Surrogate-model predictions

monoclinic HfO2, Ag on Hf's site next to Sr on Hf's site by ML-predicted HSE06 => complex binding energy, Ag_Hf(-1) + Sr_Hf(-1) → Ag_Hf–Sr_Hf(-2) 1.1 eV